These calculated values have been blurred a little, so none is exact

Formula; Symmetry; System; Theory; Remark; Result
baddeleyite-type hafnium oxide; -; H_i-Ti_Hf; approximate hybrid DFT (HSE06); -; association energy for Ti_Hf[-1] + H_i[+1] → (Ti_Hf-H_i)[0] (positive if bound) 0.24 eV
beta-gallium oxide; #12; Hf_Ga-Hf_Ga; approximate hybrid DFT (HSE06); -; association energy for E_F at midgap (positive if bound) -0.22 eV
α-germanium; -; Sn_Ge-As_Ge; approximate hybrid DFT (HSE06); -; association energy for neutral pair from neutral constituents (positive if bound) 0.39 eV
4H-silicon carbide; #186; O_i-Ti_Si; approximate hybrid DFT (HSE06); -; association energy for Ti_Si[0] + O_i[-2] → (Ti_Si-O_i)[-2] (positive if bound) 0.79 eV
wurtzite AlN; P63mc; Si on Al's site next to Si on Al's site; approximate hybrid DFT (HSE06); -; association energy for neutral pair from neutral constituents (positive if bound) 0.79 eV
wurtzite gallium nitride; #186; Mg_Ga-C_N; approximate hybrid DFT (HSE06); the host may rearrange around C_N(+3); association energy for C_N[+3] + Mg_Ga[0] + h⁺ → (C_N-Mg_Ga)[+4] (positive if bound) 3.5 eV
monoclinic zirconia; -; O_i-Cl_O; approximate hybrid DFT (HSE06); -; association energy for E_F at the CBM (positive if bound) 0.92 eV
α-alumina; #167; Mg_Al-Ca_Al; approximate hybrid DFT (HSE06); -; association energy for Ca_Al[0] + Mg_Al[-1] → (Ca_Al-Mg_Al)[-1] (positive if bound) 0.13 eV